BaScCu2Ge2 in P-3m1; ML-DFT (r2SCAN); cohesive energy of the solid 4.2 eV/atom
RuInBa2O6 in Fm-3m; ML-DFT (r2SCAN); cohesive energy of the solid 5.2 eV/atom
Ta4Be16Si6BAu in P4/mcc; ML-DFT (r2SCAN); cohesive energy of the solid 4.9 eV/atom
Na6UO6 in R-3m; ML-DFT (r2SCAN); cohesive energy of the solid 4.5 eV/atom
Ag2HfGeF12 in P-1; ML-DFT (r2SCAN); cohesive energy of the solid 4.2 eV/atom
KH in Pm-3m; ML-r2SCAN+rVV10; cohesive energy of the solid 1.9 eV/atom
BeLi4N2 in Immm; ML-DFT (r2SCAN); cohesive energy of the solid 3.5 eV/atom
Ba2Sr3S5 in P-3m1; ML-DFT (r2SCAN); cohesive energy of the solid 4.9 eV/atom
Rh7WO16 in P1; ML-DFT (r2SCAN); cohesive energy of the solid 4.9 eV/atom
GaFe2Rb3O6 in P2221; ML-DFT (r2SCAN); cohesive energy of the solid 4.5 eV/atom
MgGaO5P in C2/c; ML-DFT (r2SCAN); cohesive energy of the solid 5.3 eV/atom
Zr4NiS8 in C2/m; ML-DFT (r2SCAN); cohesive energy of the solid 5.6 eV/atom
ScCo4Al8 in I4/mmm; ML-DFT (r2SCAN); cohesive energy of the solid 4.4 eV/atom
SrSeO4 in Pnma; ML-DFT (r2SCAN); cohesive energy of the solid 4.4 eV/atom
InMg2NaTe4 in I-42m; ML-r2SCAN+rVV10; cohesive energy of the solid 3.0 eV/atom
LaCu2SbS5 in C2/m; ML-r2SCAN+rVV10; cohesive energy of the solid 4.3 eV/atom